Estimates for ideal, clean interfaces

Task: estimate the estimated r2SCAN+rVV10 result for CoSi(100)/ZnIn2Te4(100) (remark: this method failed a lab check: work of separation).
Answer: work of separation 1 J/m²